Machine-learning estimates, not calculations

According to ML-HSE06, the first-neighbour pair formed by Li substituting for Zn and substitutional La on the Zn site in wurtzite ZnO has a pair binding energy (La_Zn(+1) + Li_Zn(-1) → La_Zn–Li_Zn(0)) of 0.64 eV.
According to ML-estimated HSE06, Se at a site normally held by O directly beside Ti substituting for Al in α-Al2O3 has a neutral-state association energy of 0.28 eV.
According to estimated HSE06, indium on the silicon site next to scandium in place of one silicon atom in hafnon, HfSiO4 has a binding energy of the pair in charge state -1 of 0.15 eV.
At the estimated HSE06 level, the Y-on-Zn substitution as a nearest neighbour of one In atom in place of a host Zn atom in zinc-blende ZnS shows a defect-pair binding energy for In_Zn(+1) + Y_Zn(-1) → In_Zn–Y_Zn(0) of 0.6 eV.